A machine-learned model estimated all of the following values to approximate the stated functional; they are not calculations or measurements. Some random noise has been added.

The short answer is that the ML-predicted DFT-HSE06 complex binding energy (neutral defects, energy released on pairing) for the S_O–Sc_Mg complex in B1 magnesia is about 0.14 eV.
Based on ML-predicted DFT-HSE06, the binding energy (positive if they attract) (between neutral defects) for C on Al's site next to Mo on Al's site in zinc-blende AlAs (F-43m) is estimated at 0.86 eV.
With the ML-predicted DFT-HSE06 functional, the binding energy (isolated defects minus complex) for neutral pair from neutral constituents for Mg on Zr's site next to P on Zr's site in HfZrO4 (Pc, an ordered alloy) works out to 5.3 eV.
The ML-predicted DFT-HSE06 functional places the binding energy (positive if they attract) (between neutral defects) for a defect pair of substitutional antimony on the zinc site and a titanium interstitial defect in B4 zinc oxide at 1.4 eV.
Estimated E_bind (neutral defects, positive = bound) for the copper-manganese pair (Cu_{W}–Mn_{i}) in 2H-Se2W (P6_3/mmc) (ML-predicted DFT-HSE06): 3.7 eV.
Note on P on N's site next to interstitial Pd in beta-Si3N4 (P63/m): binding energy (energy cost of separating the pair) for neutral defects with ML-predicted DFT-HSE06 is 1.41 eV.
With ML-predicted DFT-HSE06, the pairing energy (positive = bound) for neutral defects for a defect pair of a nitrogen vacancy defect and the tantalum interstitial in sinoite (disilicon dinitride oxide) is 3.9 eV.
Based on ML-predicted DFT-HSE06, the binding energy Eb for neutral defects (energy cost of separating the pair) for P on Te's site next to Re on Cd's site in zinc-blende CdTe (F-43m) is estimated at 1.87 eV.
With the ML-predicted DFT-HSE06 functional, the binding energy (positive if they attract) (between neutral defects) for Cd on Ga's site next to interstitial Pt in wurtzite GaN (P63mc) works out to 2.96 eV.
